Rough figures, taken from calculations and perturbed at random.

Checked the approximate r²SCAN maximum saddle-point energy of jumps in which the solute moves for As migration by the vacancy mechanism in SiC (P63mc, 4H, on Si's site, paired with a vacancy of Si, charge +1) (remark: The program warned of excitonic_instability at the lowest form or on the highest hop, so an electronic state may not be the lowest; At the highest saddle the closed shell isn't the lowest electronic state; If the spin changes on the way, to 2 unpaired electrons, the barrier in r2SCAN could be as low as 5.51 eV) and got 5.9 eV.
The approximate HSE06 prediction for the barrier to migration along, but not necessarily only along, [1 0 -1] of interstitial Al (Al<sub>i</sub>) diffusion in Si (Fd-3m, no. 227, diamond-cubic, q=+1) is 0.97 eV.
Evaluating the maximum saddle-point energy of jumps in which the solute moves for diffusion of the F<sub>O</sub>-V<sub>O</sub> complex in SrTiO<sub>3</sub> (I4/mcm, no. 140, tetragonal, q=+3) (remark: The guest and the vacancy have formal charges of one sign, so they may repel, and be kept together only by the definition) with approximate HSE06 gives about 1.0 eV.
Method: approximate HSE06; property: pairing energy (neutral defects, positive if bound); structure: Ga on In's site next to interstitial F in bixbyite In2O3 (Ia-3) (remark: Ga_In–F_i can rearrange into a lower defect; F_i can rearrange into a lower defect); value: 0.5 eV.
In this work, the interfacial segregation energy (Si bulk reference) for In replacing Ge or Si at the interface between Si<sub>0.5</sub>Ge<sub>0.5</sub> and the Si(111) substrate (1.95×10¹⁴ atoms/cm²) (remark: the alloy is an ordered stand-in) at the approximate HSE06 level is about -0.30 eV.
With approximate r²SCAN, the grain boundary segregation energy for the lowest-energy site for C in Co at 750 K is about -0.8 eV.
Modelling interstitial Ga (Ga<sub>i</sub>) diffusion in AlN (P6<sub>3</sub>mc, no. 186, wurtzite, q=+3) with approximate r²SCAN, one finds that the migration barrier within the (0 0 1) plane is 1.54 eV.
In the case of the V<sub>C</sub>-Ti<sub>Si</sub> complex in 4H-SiC, the E<sub>c</sub> − ε(1+/2+) from approximate HSE06 is about 2.17 eV.
Approximate r²SCAN | the Mg<sub>Ga</sub>-Ge<sub>Ga</sub> complex in beta-Ga<sub>2</sub>O<sub>3</sub> (C2/m, no. 12) | relative energy of the most stable configuration found at 4.47 Å separation (q = 0, closest pair set to zero) | 0.1 eV
Our approximate r²SCAN+rVV10 with HSE06 band edges estimate of the conduction band offset of BaTiO<sub>3</sub> with respect to HgI<sub>2</sub> for Amm2 BaTiO3(100) on P42/nmc HgI2(001) is about 0.78 eV.
Approximate r²SCAN+rVV10 with HSE06 band edges predicts the valence band offset of GaS with respect to InOBr for InOBr on GaS (remark: this method failed a lab check: barrier for holes) to be about 0.8 eV.
The approximate HSE06 result for the pairing energy (neutral defects, positive if bound) of the O<sub>i</sub>-As<sub>Ge</sub> complex in α-Ge is -0.22 eV.
Approximate HSE06 | interstitial Ag (Ag<sub>i</sub>) diffusion in BeO (P6<sub>3</sub>mc, no. 186, wurtzite, q=0, unpaired electrons: 1) | migration barrier within the (0 0 1) plane | 1.9 eV
The short answer is that the approximate r²SCAN+rVV10 with HSE06 band edges conduction band offset of InAs with respect to Bi<sub>2</sub>Se<sub>3</sub> for InAs (111)A [F-43m] on a Bi<sub>2</sub>Se<sub>3</sub> (0001) [R-3m] substrate is about 0.88 eV.
